Learned estimates of DFT results (not simulated directly):

1. film of ErSb (100) on SrZn2As2 (10-11), lattice match 3: ML-r2SCAN+rVV10 with HSE06 band edges (remark: this method failed a lab check; 4f levels left out) EF − Ev at the interface 0.19 eV
2. film of TiN (100) on AcBr3 (10-11): ML-r2SCAN+rVV10 with HSE06 band edges (remark: this method failed a lab check) EF − Ev at the interface 4.42 eV
3. Fm-3m NdSe(100) on C2/m Al2O3(100): ML-r2SCAN+rVV10 with HSE06 band edges (remark: this method failed a lab check; 4f levels left out) EF − Ev at the interface 5.54 eV
4. P4/mmm FePd(100) on R-3m Tl2O(0001): ML-r2SCAN+rVV10 with HSE06 band edges (remark: this method failed a lab check) EF − Ev at the interface 1.00 eV
5. film of Cr3C2 (100) on SrCaSi (100): ML-r2SCAN+rVV10 with HSE06 band edges (remark: this method failed a lab check) EF − Ev at the interface 0.56 eV
6. film of Zr3Te (110) on Sb2S3 (100): ML-r2SCAN+rVV10 with HSE06 band edges (remark: this method failed a lab check) EF − Ev at the interface 1.16 eV
7. film of Ir (100) on NaCl (100): ML-r2SCAN+rVV10 with HSE06 band edges (remark: this method failed a lab check) EF − Ev at the interface 4.13 eV
8. film of Mo (110) on triclinic HfZrO4 (110) [baddeleyite (110)], lattice match 2: ML-r2SCAN+rVV10 with HSE06 band edges (remark: this method failed a lab check) EF − Ev at the interface 4.04 eV
9. film of VN (100) on AgInTe2 (001): ML-r2SCAN+rVV10 with HSE06 band edges (remark: this method failed a lab check) EF − Ev at the interface 0.36 eV
10. film of TiRu (110) on SnO2 (100), lattice match 2: ML-r2SCAN+rVV10 with HSE06 band edges (remark: this method failed a lab check) EF − Ev at the interface 3.37 eV
11. P63/mmc Dy(0001) on P43212 ZnP2(001): ML-r2SCAN+rVV10 with HSE06 band edges (remark: this method failed a lab check; 4f levels left out) EF − Ev at the interface 1.38 eV
12. film of WC (11-20) on Ba2ZrO4 (001): ML-r2SCAN+rVV10 with HSE06 band edges (remark: this method failed a lab check) EF − Ev at the interface 4.05 eV
13. film of CoSn (10-10) on ZnAl2O4 (111), lattice match 2: ML-r2SCAN+rVV10 with HSE06 band edges (remark: this method failed a lab check) EF − Ev at the interface 3.31 eV
14. film of Au (110) on MgS (100): ML-r2SCAN+rVV10 with HSE06 band edges (remark: this method failed a lab check) EF − Ev at the interface 2.10 eV
15. film of Ni2Si (001) on Pr2O2Se (0001): ML-r2SCAN+rVV10 with HSE06 band edges (remark: this method failed a lab check; 4f levels left out) EF − Ev at the interface 1.84 eV
16. film of V2AlC (10-10) on PbS (100): ML-r2SCAN+rVV10 with HSE06 band edges (remark: this method failed a lab check) EF − Ev at the interface 0.56 eV
17. film of ZrH2 (101) on ScAl3C3 (0001): ML-r2SCAN+rVV10 with HSE06 band edges (remark: this method failed a lab check) EF − Ev at the interface 0.01 eV
18. film of SrSn (010) on NaF (100): ML-r2SCAN+rVV10 with HSE06 band edges (remark: this method failed a lab check) EF − Ev at the interface 7.62 eV
19. film of β-W (110) on BeSe (110): ML-r2SCAN+rVV10 with HSE06 band edges (remark: this method failed a lab check) EF − Ev at the interface 1.84 eV
20. film of Ta2C (01-11) on Ca2SnO4 (010): ML-r2SCAN+rVV10 with HSE06 band edges (remark: this method failed a lab check) EF − Ev at the interface 3.79 eV
21. film of Pt2Si (101) on Al4CO4 (110): ML-r2SCAN+rVV10 with HSE06 band edges (remark: this method failed a lab check) EF − Ev at the interface 2.38 eV
22. film of Nb (110) on GaSe (0001) (P63/mmc): ML-r2SCAN+rVV10 with HSE06 band edges (remark: this method failed a lab check) EF − Ev at the interface 0.65 eV
23. film of Rh (110) on BaS3 (100): ML-r2SCAN+rVV10 with HSE06 band edges (remark: this method failed a lab check) EF − Ev at the interface 1.11 eV
24. Fm-3m Al(111) on Cmcm Ta3N5(001): ML-r2SCAN+rVV10 with HSE06 band edges (remark: this method failed a lab check) EF − Ev at the interface 2.07 eV